Surrogate-model predictions

| Compound | Space group | Case | Theory | Remark | Result |
|---|---|---|---|---|---|
| Ge | - | Sn_Ge-Te_Ge associate | estimated HSE06 | - | association energy for neutral defects (energy cost of separating the pair) 0.06 eV |
| ZnSe | - | Co hopping between interstitial positions, neutral charge state | estimated HSE06 | - | migration barrier 0.27 eV |
| wurtzite GaN | P63mc | interstitial Ga next to interstitial O | ML-estimated HSE06 | - | association energy for (Ga_i-O_i)^• formed from Ga_i^• + O_i^× (energy cost of separating the pair) 2.7 eV |
| SnO2 | #136 | Co hopping between interstitial positions, rutile, neutral charge state | surrogate HSE06 | - | migration barrier 0.32 eV |
| ferroelectric orthorhombic HfO2 | - | Re_Hf-Co_i associate | ML-HSE06 | shallow levels aren't counted | (4+/3+) thermodynamic transition level above the valence band edge 2.22 eV |
| β-Ga2O3 | - | Te_O-Zn_Ga associate | ML-estimated HSE06 | - | association energy for (Te_O-Zn_Ga)^••••• formed from Te_O^•••• + Zn_Ga^• (energy cost of separating the pair) 2.79 eV |
| cubic Sc2O3 | #206 | C_O-N_O associate | estimated HSE06 | - | association energy for (C_O-N_O)′ formed from C_O^× + N_O′ (energy cost of separating the pair) 0.97 eV |
| alpha-Al2O3 | #167 | Be_Al-Mg_Al associate | surrogate HSE06 | - | association energy for (Be_Al-Mg_Al)′′ formed from Be_Al′ + Mg_Al′ (energy cost of separating the pair) -0.45 eV |
| ordered Hf0.5Zr0.5O2 | #7 | N_O-Zn_Hf associate, long-range-ordered alloy | estimated HSE06 | shallow levels aren't counted | (3+/2+) thermodynamic transition level below the conduction band edge 4.01 eV |
| AlN | - | C_N-Sn_Al associate | ML-predicted HSE06 | - | association energy for neutral defects (energy cost of separating the pair) 4.42 eV |
| InP | - | Nb_In-Se_P associate | ML-HSE06 | shallow levels aren't counted | (3+/2+) thermodynamic transition level above the valence band edge 0.18 eV |
| Ir | - | vacancy-mediated Re diffusion on the Ir sublattice | ML-r2SCAN | - | migration barrier 2.64 eV |
| CuAu-type In0.5Ga0.5As | - | Ba_Ga-Cl_As associate, long-range-ordered alloy | surrogate HSE06 | - | association energy for neutral defects (energy cost of separating the pair) 1.68 eV |
| 4H-SiC | P63mc | Cl on Si's site next to interstitial F | ML-HSE06 | - | association energy for (Cl_Si-F_i)^• formed from Cl_Si^•• + F_i′ (energy cost of separating the pair) 2.25 eV |
| ZnS | #216 | Pd hopping between interstitial positions, zinc-blende, neutral charge state | ML-HSE06 | - | migration barrier 0.6 eV |
| beta-Si3N4 | - | Be_Si-O_N associate | ML-HSE06 | shallow levels aren't counted | (-/3-) thermodynamic transition level above the valence band edge 5.64 eV |